# Predictions of a model fitted to DFT (not first-principles results)

AgZnInSe3 (space group I-42d, no. 122), (110) surface plane / ML-r2SCAN+rVV10 / ionization potential (IP): 5.86 eV